Estimated by a model fitted to DFT

crystal & theory & remark & work of separation [J m⁻²] \\
\hline
monoclinic Nb$_2$Se(100)/1T'-MoTe$_2$(001) & ML-estimated r²SCAN+rVV10 & - & 0.9 \\
rutile RuO$_2$(100)/cubic SrS(100) & ML-estimated r²SCAN+rVV10 & this method failed a lab check: work of separation & 0.7 \\
hexagonal Be(10$\bar{1}$0)/orthorhombic MgB$_4$(100) & ML-estimated r²SCAN+rVV10 & this method failed a lab check: work of separation & 2.5 \\
tetragonal MnIr(110)/orthorhombic BiF$_3$(101) & ML-estimated r²SCAN+rVV10 & this method failed a lab check: work of separation & 1.4 \\
C2/m Hf2Te(001) on Pm-3m ErMg(100) & ML-estimated r²SCAN+rVV10 & - & 1.8 \\
rhombohedral Ni$_3$Se$_2$(10$\bar{1}$1)/cubic CsCl(110) & ML-estimated r²SCAN+rVV10 & this method failed a lab check: work of separation & 0.4 \\
Fm-3m Cu(100) on Pnma BaCl2(100) & ML-estimated r²SCAN+rVV10 & this method failed a lab check: work of separation & 0.6 \\
L10 MnPt(001)/orthorhombic Sr$_3$P$_4$(110) & ML-estimated r²SCAN+rVV10 & this method failed a lab check: work of separation & 2.2 \\